## WMo₂SeS₂O₃ (#187), T = 300 K
ML-r2SCAN+rVV10 results
κ_lat without phonon-isotope scattering: 81 W/(m K)